ML-r2SCAN predicts that Ni dissolved in Rh at 600 K has a segregation free energy at grain boundaries (ΔF$_{seg}$) of -0.2 eV.